Estimates for ideal, clean interfaces

Crystal, Functional, Remark, Interfacial work of separation [J m⁻²]
R-3c RhF3(01-12) on R-3c TeO3(01-12), surrogate r2SCAN+rVV10, -, 2.75
YRh₂(110) on top of CuInS₂(110), surrogate r2SCAN+rVV10, this method failed a lab check: work of separation, 2.43
Ir(100) on top of TaN(11-20) [P-62m], surrogate r2SCAN+rVV10, -, 3.31
F-43m InSb(100) on Fm-3m KCl(100), surrogate r2SCAN+rVV10, -, 0.3
CoGa(110) on top of TiS₃(10-1), surrogate r2SCAN+rVV10, this method failed a lab check: work of separation, 1.09
TaB₂(10-11) on top of NiB(110), surrogate r2SCAN+rVV10, -, 3.15
P63/mmc Ti(10-10) on R-3m Ge4As2Te7(0001), surrogate r2SCAN+rVV10, this method failed a lab check: work of separation, 3.04
LaH₂(111) on top of MgAl₂C₂(0001), surrogate r2SCAN+rVV10, this method failed a lab check: work of separation, 0.98
Ta(110) on top of Th₂N₂Te(103), surrogate r2SCAN+rVV10, this method failed a lab check: work of separation, 2.21
ZrSi₂(010) on top of BaI₂(100), surrogate r2SCAN+rVV10, this method failed a lab check: work of separation, 0.66
ThP(100) on top of Pd(100), surrogate r2SCAN+rVV10, -, 3.66
Al(100) on top of Hf(10-11), surrogate r2SCAN+rVV10, -, 3.42